Predictions of a model fitted to DFT for materials that may not exist:

With ML-r2SCAN meta-GGA, we obtain for Zr8C7 (space group Pm, No. 6) a predicted bandgap of 0.00 eV.

Calculations on H29C15N13O7 (space group P21/c, No. 14) with ML-r2SCAN meta-GGA yield a predicted bandgap of 3.46 eV.

With ML-TASK, we obtain for HoSc3Se (space group Pbcm, No. 57) (remark: 4f levels left out) a predicted bandgap of 0.00 eV.

With ML-r2SCAN meta-GGA, we obtain for Ba4La3F17 (space group P1, No. 1) a predicted bandgap of 6.80 eV.

Calculations on VNi9Bi2 (space group Pmmn, No. 59) with ML-r2SCAN meta-GGA yield a predicted bandgap of 0.00 eV.

With ML-r2SCAN+rVV10, we obtain for Ba24Ni16Te2Rh15S3 (space group Cmce) a predicted bandgap of 0.00 eV.

With ML-r2SCAN+rVV10, we obtain for CaMgSbCl (space group R-3m, No. 166) a predicted bandgap of 1.70 eV.

With ML-r2SCAN meta-GGA, we obtain for Sc5HfPt12Al6 (space group P-3m1) a predicted bandgap of 0.00 eV.

Calculations on Y4MgRu3 (space group P63/mmc, No. 194) with ML-r2SCAN meta-GGA yield a predicted bandgap of 0.00 eV.

Calculations on BaCaSi2O6 (space group P21/c, No. 14) with ML-DFT (PBEsol) yield a predicted bandgap of 4.61 eV.

With ML-r2SCAN meta-GGA, we obtain for Mn4GeSi (space group P3m1, No. 156) a predicted bandgap of 0.00 eV.

Calculations on Al5SbB (space group P4/mmm, No. 123) with ML-r2SCAN meta-GGA yield a predicted bandgap of 0.00 eV.

Calculations on RbAcPtO3 (space group Ima2, No. 46) with ML-r2SCAN+U yield a predicted bandgap of 1.12 eV.

Calculations on Y7AlTa8O32 (space group P1, No. 1) with ML-r2SCANh yield a predicted bandgap of 5.43 eV.

Calculations on MnCu2O2 (space group C2/c, No. 15) with ML-DFT (PBEsol) yield a predicted bandgap of 0.06 eV.

Calculations on La2P (space group I4/mmm) with ML-r2SCAN+rVV10 yield a predicted bandgap of 0.00 eV.